A fitted model's guesses (not calculations).

Task: estimate the ML-DFT-HSE06 result for GdMoO4 (C2/c).
Answer: saturation magnetization 0.001 T

Q: What does ML-r2SCAN+U give for NiCoF4 (Cmmm)?
A: The valence-band separation E_v1 − E_v2 within the VBM spin channel is 0.083 eV.

Q: What does ML-r2SCAN+rVV10 shifted to the HSE06 gap give for RbKMg₂Sb₂ (P4mm)?
A: The long-wavelength limit of the optical refractive index n_∞ is 2.67.

Q: What does ML-DFT-r2SCAN give for La₃Rh₂Be₂Si₄ (Immm)?
A: The universal anisotropic index is 0.124.

Q: What does ML-r2SCAN+rVV10 give for V₂PdSe₂S₄ (C2/m)?
A: The intensity reflection coefficient at 633 nm is 40.9 %.

Q: What does ML-DFT-r2SCAN give for NaLiAl₂Te₄ (P-1)?
A: The estimated minimum direct energy gap is 2.55 eV.

Q: What does ML-DFT-r2SCAN give for Th₁₀Si₁₇ (Imm2)?
A: The crystallographic density D_x is 7.76 g/cc.

Task: estimate the ML-DFT-r2SCAN result for GaMn₆ (P-42₁m).
Answer: maximum spin moment within an atomic sphere 3.81 μ_B